Estimated by a model fitted to DFT

[ML-predicted r²SCAN+rVV10] film of orthorhombic Pt2Ge3(100) on tetragonal Bi2O2Te(101) (remark: this method failed a lab check: work of separation): work of separation = 1.2 J/m2
[ML-predicted r²SCAN+rVV10] Cmmm Nb5B6(010) on Fm-3m Ir(100): work of separation = 6.1 J/m2
[ML-predicted r²SCAN+rVV10] P-3m1 Ti2O(10-10) on Fd-3m CoAl2O4(111) (remark: this method failed a lab check: work of separation): work of separation = 3.3 J/m2
[ML-predicted r²SCAN+rVV10] film of cubic CoAl(110) on tetragonal Sn(100): work of separation = 2.1 J/m2
[ML-predicted r²SCAN+rVV10] film of monoclinic Cu2SiSe3(010) on cubic Rb2S(110): work of separation = 0.8 J/m2
[ML-predicted r²SCAN+rVV10] film of orthorhombic PtF4(010) on wolframite InNbO4(010): work of separation = 1 J/m2
[ML-predicted r²SCAN+rVV10] film of cubic RuAl(100) on tetragonal PaAs2(001): work of separation = 4.3 J/m2
[ML-predicted r²SCAN+rVV10] film of pyrite-type RuTe2(100) on antiperovskite Na3OCl(100): work of separation = 0.8 J/m2
[ML-predicted r²SCAN+rVV10] film of cubic BaSe(100) on orthorhombic Ca2Si(100): work of separation = 0.9 J/m2
[ML-predicted r²SCAN+rVV10] film of hexagonal HfB2(0001) on cubic TaC(100): work of separation = 4.2 J/m2
[ML-predicted r²SCAN+rVV10] film of B2 VTc(111) on cubic LaSe(100): work of separation = 2.2 J/m2
[ML-predicted r²SCAN+rVV10] film of rhombohedral PdCoO2(01-12) on orthorhombic Rb2P3(111) (remark: this method failed a lab check: work of separation): work of separation = 0.8 J/m2
[ML-predicted r²SCAN+rVV10] film of rutile IrO2(100) on orthorhombic CaAg(001): work of separation = 3.1 J/m2
[ML-predicted r²SCAN+rVV10] film of rhombohedral InF3(01-12) on rocksaline MgMoN2(10-10): work of separation = 1.6 J/m2
[ML-predicted r²SCAN+rVV10] film of cubic C(110) on tetragonal BaSe3(001): work of separation = 1.1 J/m2
[ML-predicted r²SCAN+rVV10] film of CsCl-type PrHg(110) on cubic MgAu(110): work of separation = 1.7 J/m2
[ML-predicted r²SCAN+rVV10] film of hexagonal La10Si8O3(10-10) on tetragonal PdHg(101): work of separation = 2.2 J/m2
[ML-predicted r²SCAN+rVV10] Ce(111) deposited on Nb2O5(111) (B-type pentoxide type) (remark: this method failed a lab check: a work of adhesion's change between two substrates): work of separation = 2.8 J/m2
[ML-predicted r²SCAN+rVV10] film of monoclinic TaON(100) on monoclinic ScNbO4(010): work of separation = 1.8 J/m2
[ML-predicted r²SCAN+rVV10] I-42d ZnGeP2(110) on Fddd Sc2S3(001): work of separation = 1.2 J/m2
[ML-predicted r²SCAN+rVV10] film of tetragonal BaNb7O9(001) on cation-ordered rock-salt Li3NbO4(100) (remark: this method failed a lab check: work of separation): work of separation = 1.6 J/m2
[ML-predicted r²SCAN+rVV10] Ga(010) deposited on YAlO3(100) (orthorhombic perovskite type) (remark: this method failed a lab check: a work of adhesion's change between two substrates): work of separation = 0.9 J/m2
[ML-predicted r²SCAN+rVV10] film of hexagonal Re(10-10) on L10 NbIr(100): work of separation = 5 J/m2
[ML-predicted r²SCAN+rVV10] film of tetragonal CuAu(001) on bcc Cs(111): work of separation = 1 J/m2
[ML-predicted r²SCAN+rVV10] film of orthorhombic RuP2(010) on tetragonal Ca2ZnN2(001): work of separation = 0.8 J/m2
[ML-predicted r²SCAN+rVV10] R-3c GaF3(10-14) on Ibam Ba2ZnSb2(010): work of separation = 0.9 J/m2
[ML-predicted r²SCAN+rVV10] P63/mmc Ti3Al(0001) on P63/mmc Pm(0001): work of separation = 2.8 J/m2
[ML-predicted r²SCAN+rVV10] I4/mcm Ta2Si(211) on I-4 Ti3Ge(110): work of separation = 3.7 J/m2
[ML-predicted r²SCAN+rVV10] CuPd(110) deposited on MgWO4(010) (wolframite type) (remark: this method failed a lab check: a work of adhesion's change between two substrates): work of separation = 0.8 J/m2
[ML-predicted r²SCAN+rVV10] film of orthorhombic VB(010) on trigonal SrZn2As2(10-11) (remark: this method failed a lab check: work of separation): work of separation = 2.2 J/m2
[ML-predicted r²SCAN+rVV10] Pm-3m ScPt3(111) on P63/mmc Ti3Al(0001): work of separation = 5.1 J/m2
[ML-predicted r²SCAN+rVV10] film of monoclinic Ta2O5(110) on orthorhombic RuSb2(110): work of separation = 0.6 J/m2